Estimated by a model fitted to DFT

According to ML-predicted HSE06, the first-neighbour pair formed by Ni at an interstitial site and Ga at a site normally held by W in bulk 2H-WSe2 (remark: shallow levels aren't counted) has a 0/-1 thermodynamic level (from VBM) of 0.14 eV.

According to ML-predicted HSE06, the Zr-on-Si substitution as a nearest neighbour of Y occupying one Si site in zircon-type HfSiO4 (remark: shallow levels aren't counted) has a +1/0 level, VBM-referenced of 0.75 eV.

According to surrogate HSE06, Lu on C's site next to a vacancy of C in 4H-SiC (P63mc) (remark: shallow levels aren't counted) has a transition level above valence band (-1/-2) of 2.98 eV.

At the estimated HSE06 level, C occupying one O site immediately neighbouring Cl at an interstitial site in hexagonal La2O3 (remark: shallow levels aren't counted) shows a +7/+5 level, VBM-referenced of 1.53 eV.

According to ML-predicted HSE06, the Te-on-P substitution paired with In substituting for P at nearest-neighbour distance in zinc-blende InP (remark: shallow levels aren't counted) has a +1/0 charge-state transition energy above the VBM of 0.72 eV.

According to ML-predicted HSE06, Ag occupying one Ga site adjacent to the Cu_Ga substitutional defect in wurtzite GaN (remark: shallow levels aren't counted) has a +1/0 thermodynamic level (from VBM) of 0.07 eV.

According to estimated HSE06, carbon substituting for sulfur next to a lithium interstitial in bulk 2H-MoS2 (remark: shallow levels aren't counted) has a thermodynamic charge transition level (+1/0) from the valence band of 0.17 eV.

At the surrogate HSE06 level, silicon substituting for nitrogen paired with a missing nitrogen atom in Si2N2O (Cmc21) (remark: shallow levels aren't counted) shows a thermodynamic +1/0 level above the valence band of 1.91 eV.

According to ML-predicted HSE06, vanadium (V, which isn't a vacancy) on C's site next to a vacancy of C in C (Fd-3m) (remark: shallow levels aren't counted) has a transition level above valence band (-2/-3) of 5.14 eV.

According to ML-predicted HSE06, F on Si's site next to interstitial H in Si-I (remark: shallow levels aren't counted) has a location of ε(+1/0) above the valence band edge of 0.64 eV.

At the ML-predicted HSE06 level, the B_Hf-Si_Hf complex in monoclinic HfO2 (remark: shallow levels aren't counted) shows a -3/-4 charge-state transition energy above the VBM of 5.56 eV.

According to ML-predicted HSE06, the Na_Ga-V_Ga complex in zinc-blende GaAs (F-43m) (remark: shallow levels aren't counted) has a ε(-1/-2) referenced to the valence band edge of 0.61 eV.

At the ML-predicted HSE06 level, the Cu_i defect as a nearest neighbour of As on the O sublattice in monoclinic ZrO2 (remark: shallow levels aren't counted) shows a location of ε(+1/0) above the valence band edge of 2.42 eV.

According to ML-HSE06, substitutional Re on the Sc site in the first coordination shell of the Ga-on-Sc substitution in bixbyite Sc2O3 (remark: shallow levels aren't counted) has a ε(+1/0) above the valence band maximum of 4.22 eV.

According to ML-estimated HSE06, the nearest-neighbour configuration of Mn substituting for Ca and H at an interstitial site in fluorite CaF2 (remark: shallow levels aren't counted) has a position of the +3/+2 level above the VBM of 1.03 eV.

At the ML-HSE06 level, a nearest-neighbor pair of calcium in place of one indium atom and aluminum at a zinc site in InGaZnO4 (P2/m) (an ordered alloy) (remark: shallow levels aren't counted) shows a +1/0 thermodynamic level (from VBM) of 0.14 eV.